These calculated values have been blurred a little, so none is exact.

Within the approximate DFT-r2SCAN approximation, the 3D migration barrier for diffusion of B-site Si via B vacancies in zincblende boron arsenide (F-43m, #216, q=-2) takes the value about 3.70 eV.
Using approximate DFT-r2SCAN, we find that the 3D migration barrier for diffusion of Ag-site In via Ag vacancies in Ag (silver) is about 0.5 eV.
The approximate DFT-HSE06 prediction for the migration barrier within the (0 0 1) plane of Ag migration by the interstitial mechanism in Al2O3 (R-3c, corundum, charge +1) is about 1.66 eV.
System: Au migration by the interstitial mechanism in ZrO2 (P21/c, monoclinic, charge -1) (remark: The r2SCAN search in 96 sites also met a path whose top is at only about 1.3 eV); functional: approximate DFT-HSE06; migration barrier within the (1 0 0) plane: about 1.77 eV.
Approximate DFT-HSE06 predicts the migration barrier within the (0 0 1) plane for diffusion of Al-site Si via Al vacancies in AlN (aluminum nitride) (q=-2) to be 3.26 eV.
Within the approximate DFT-r2SCAN approximation, the migration barrier at least along [0 1 0] for diffusion of Si-site P via Si vacancies in orthorhombic nickel monosilicide (Pnma, #62) takes the value about 2.2 eV.
The 3D migration barrier for diffusion of O-site C via O vacancies in rutile titanium dioxide (P4<sub>2</sub>/mnm, #136, q=0) (remark: The test that the top is a first-order saddle didn't settle), according to approximate DFT-r2SCAN, is 1.18 eV.
Approximate DFT-r2SCAN | migration of the C interstitial in bixbyite scandium oxide (Ia-3, #206, q=+4) | 3D migration barrier | 2.00 eV
Q: What is the approximate DFT-HSE06 [0 1 0] migration barrier for Co migration by the interstitial mechanism in Al2O3 (C2/m, θ-phase, charge 0, unpaired electrons: 1)? A: 0.2 eV.
Approximate DFT-HSE06 | Y migration by the vacancy mechanism in ZrO2 (P21/c, monoclinic, on Zr's site, paired with a vacancy of Zr, charge -5) (remark: The guest and the vacancy have formal charges of one sign, so they may repel, and be kept together only by the definition) | [0 0 1] migration barrier | about 2.44 eV
